Estimated by a model fitted to DFT

With ML-estimated r2SCAN+rVV10, we obtain for Ni(001) on TaB(111) (CrB structure) (remark: this method has passed no lab check, and failed one on pairs that react) a work of separation of 4.68 J m⁻². Calculations on hexagonal Ta3AlC2(0001) grown on hexagonal GaS(0001) with ML-estimated r2SCAN+rVV10 (remark: this method failed a lab check: work of separation) yield a work of separation of 1.54 J m⁻². Calculations on P4/mmm Sr2Nb5O9(001) on P63/mmc Pt2B(0001) with ML-estimated r2SCAN+rVV10 yield a work of separation of 2.02 J m⁻². Calculations on chalcopyrite CuInTe2(103) grown on orthorhombic OsAs2(010) with ML-estimated r2SCAN+rVV10 yield a work of separation of 1.03 J m⁻². Calculations on palmierite-type Ba3V2O8(0001) grown on rhombohedral B6P(0001) with ML-estimated r2SCAN+rVV10 yield a work of separation of 0.34 J m⁻². Calculations on Fm-3m NaBr(100) on P4/nmm NdOBr(001) with ML-estimated r2SCAN+rVV10 yield a work of separation of 0.33 J m⁻². With ML-estimated r2SCAN+rVV10, we obtain for tetragonal GeO2(100) grown on orthorhombic BaZnF4(010) a work of separation of 0.83 J m⁻². Calculations on tetragonal Mo3B2(201) grown on cubic PbSe(110) with ML-estimated r2SCAN+rVV10 (remark: this method failed a lab check: work of separation) yield a work of separation of 2.16 J m⁻². With ML-estimated r2SCAN+rVV10, we obtain for the NbSi2(0001)–Rh(001) interface (remark: this method has passed no lab check, and failed one on pairs that react) a work of separation of 5.28 J m⁻². With ML-estimated r2SCAN+rVV10, we obtain for tetragonal TiAl3(001) grown on TiSi2(111) [Fddd] a work of separation of 3.02 J m⁻². With ML-estimated r2SCAN+rVV10, we obtain for TiSi2(010) [Fddd] grown on NaCl-type LiI(111) (remark: this method failed a lab check: work of separation) a work of separation of 0.46 J m⁻². With ML-estimated r2SCAN+rVV10, we obtain for Pa-3 PdSb2(111) on P63/mmc BN(0001) (remark: this method failed a lab check: work of separation) a work of separation of 0.37 J m⁻². With ML-estimated r2SCAN+rVV10, we obtain for tetragonal MoO2(100) grown on cubic TlBr(110) (remark: this method failed a lab check: work of separation) a work of separation of 0.34 J m⁻². Calculations on Fd-3m PrPt2(111) on P4/nmm AgLaOS(001) with ML-estimated r2SCAN+rVV10 (remark: this method failed a lab check: work of separation) yield a work of separation of 2.42 J m⁻². With ML-estimated r2SCAN+rVV10, we obtain for tetragonal CoPt(100) grown on hexagonal MoP(10-11) a work of separation of 3.9 J m⁻². With ML-estimated r2SCAN+rVV10, we obtain for orthorhombic InS(010) grown on trigonal CaZn2P2(0001) a work of separation of 0.65 J m⁻². Calculations on H-phase Ti2AlN(0001) grown on α-Li2O(111) with ML-estimated r2SCAN+rVV10 (remark: this method failed a lab check: work of separation) yield a work of separation of 0.76 J m⁻². With ML-estimated r2SCAN+rVV10, we obtain for P2/c YTaO4(010) on R-3m Bi2Te3(0001) a work of separation of 0.27 J m⁻². Calculations on cubic spinel ZnAl2S4(100) grown on SiO2(001) [I-42d] with ML-estimated r2SCAN+rVV10 yield a work of separation of 2.32 J m⁻². Calculations on monoclinic TaSb2(001) grown on pyrite-type PdSb2(110) with ML-estimated r2SCAN+rVV10 yield a work of separation of 2.29 J m⁻². With ML-estimated r2SCAN+rVV10, we obtain for face-centered cubic Rh(100) grown on tetragonal Ta4N5(100) a work of separation of 4.02 J m⁻². Calculations on P41212 Ti5Si4(101) on P42/mnm TaO2(110) with ML-estimated r2SCAN+rVV10 yield a work of separation of 2.43 J m⁻². Calculations on zircon-type CaCrO4(101) grown on cubic InAs(110) with ML-estimated r2SCAN+rVV10 yield a work of separation of 0.38 J m⁻². Calculations on tetragonal Nb4N5(001) grown on cubic CaSe(100) with ML-estimated r2SCAN+rVV10 (remark: this method failed a lab check: work of separation) yield a work of separation of 0.78 J m⁻². With ML-estimated r2SCAN+rVV10, we obtain for Pm-3m YPd3(111) on P63/mmc Be(10-10) a work of separation of 3.37 J m⁻². Calculations on cubic V3Sb(111) grown on body-centered cubic Na(111) with ML-estimated r2SCAN+rVV10 yield a work of separation of 1.19 J m⁻². Calculations on monoclinic Co2Al9(001) grown on tetragonal InGaSb2(001) [zincblende (100)] with ML-estimated r2SCAN+rVV10 (remark: this method failed a lab check: work of separation) yield a work of separation of 1.76 J m⁻². With ML-estimated r2SCAN+rVV10, we obtain for hexagonal YSF(0001) grown on cubic AlAs(111)A a work of separation of 1.21 J m⁻². Calculations on cubic ScPd3(100) grown on monoclinic HfSe3(001) with ML-estimated r2SCAN+rVV10 (remark: this method failed a lab check: work of separation) yield a work of separation of 1.88 J m⁻². Calculations on B2 NdCd(110) grown on GdFeO3-type SrRuO3(100) with ML-estimated r2SCAN+rVV10 yield a work of separation of 3.56 J m⁻². Calculations on orthorhombic KAuO2(001) grown on orthorhombic perovskite GdGaO3(001) with ML-estimated r2SCAN+rVV10 yield a work of separation of 0.4 J m⁻². With ML-estimated r2SCAN+rVV10, we obtain for orthorhombic Sr2Si(001) grown on rhombohedral TiNb3O6(10-11) a work of separation of 1.32 J m⁻².